ML-HSE06+SOC gives GaAs0.125Sb0.875/In0.375Ga0.625As0.3125Sb0.6875 on InP(001) (remark: this method failed a lab check) a valence-band edge of GaAs₀.₁₂₅Sb₀.₈₇₅ above that of In₀.₃₇₅Ga₀.₆₂₅As₀.₃₁₂₅Sb₀.₆₈₇₅ of 0.02 eV.
ML-r2SCAN+rVV10 gives amorphous zirconium titanium bismuth hafnium oxide (Zr₀.₇₇Ti₀.₁₁Bi₀.₀₈Hf₀.₀₄O₁.₉₆) (remark: a learned potential made the glass) a ΔE_form of -3.49 eV/atom.